Machine-learning estimates, not calculations

{"formula": "Immm Nb3B4(001) on Pmmn Ag3Sn(100)", "xc": "ML-predicted r²SCAN+rVV10", "work of separation W_sep [J m-2]": 2.96}
{"formula": "HfO₂(111) (Fm3̄m) grown on LaSeF(0001) (P6₃/mmc)", "xc": "ML-predicted r²SCAN+rVV10", "work of separation W_sep [J m-2]": 1.29}
{"formula": "Pb(111)/BiOCl(001) stack", "xc": "ML-predicted r²SCAN+rVV10", "remark": "this method failed a lab check: a work of adhesion's change between two substrates", "work of separation W_sep [J m-2]": 0.33}
{"formula": "CrB(021) (Cmcm) grown on Ag₃Sn(001) (Pmmn)", "xc": "ML-predicted r²SCAN+rVV10", "work of separation W_sep [J m-2]": 3.3}